Formula & Symmetry & Method & ε(0) \\
\hline
ordered Ba$_{0.5}$Sr$_{0.5}$TiO$_3$ & #123 & ML-r2SCAN & 157 \\
NiGe$_8$H$_{12}$C$_8$N$_8$ & #14 & ML-r²SCAN+rVV10 and HSE06 & 5.19 \\
Cu$_2$P$_4$O$_{11}$ & #1 & ML-r²SCAN+U+rVV10, with HSE06's ε∞ & 5.81 \\
LiAlS2 & I-42d & ML-r²SCAN and r²SCAN+rVV10 & 6.39 \\
La3PrCr4O12 & Pm & ML-r²SCAN+U, with HSE06's ε∞ & 20.5 \\
CuCr$_3$S$_5$ & #33 & ML-r2SCAN & 15.1 \\
Ge3Te4S2 & P21/c & ML-r²SCAN and r²SCAN+rVV10 & 11.5 \\
Ba$_3$TaAs$_3$O & #62 & ML-r2SCAN & 13.2 \\